Estimates, from a fitted model

Columns: ML-estimated nanoindentation hardness [GPa]; ML-estimated thermal conductivity [W/(m K)]; ML-estimated enthalpy of formation ΔH_f [eV/atom]; ML-estimated melting point [K]; ML-estimated Debye temperature [K]
cubic RuB12 (Fm-3m), 28.4, 39, -0.13, 2000, 1044
Sc2Ca3Si2, 3.19, 2.4, -0.58, 1600, 380
Ce0.3Er0.7, 0.57, 7.7, -0.06, 1400, 155
Pt0.05Pd0.95S2, 3.16, 38, -0.28, 1100, 252
LuRu6W2, 7.1, 15, -0.08, 2300, 319
EuGaCuS3, 2.66, 1.5, -1.33, 1300, 270
rhombohedral Mg6Y2Si4K (R-3m), 4.43, 2.3, -0.40, 1400, 448
Ti2Al0.67Sn0.33C, 5.1, 29, -0.77, 2200, 625
V3Cu4Al, 4.99, 11, -0.07, 1300, 381
Sn4Pr5, 2.61, 1.1, -0.84, 1700, 208
BaYbCuS3, 2.66, 1.2, -1.86, 1500, 257
AuRh, 1.17, 58, 0.12, 1600, 249
TaNbAg, 2.96, 34, 0.07, 1800, 270
Ti9C5Si4, 4.76, 38, -0.87, 2400, 738
Mn71Si29, 9.5, 4.9, -0.31, 1500, 494
Cu12La11Ge16, 4.54, 10, -0.66, 1500, 314